Estimates for ideal, clean interfaces

compound; functional; work of interfacial separation [J m-2]
cubic BeTe(110) grown on cubic KCl(100); ML-estimated r2SCAN+rVV10; 0.16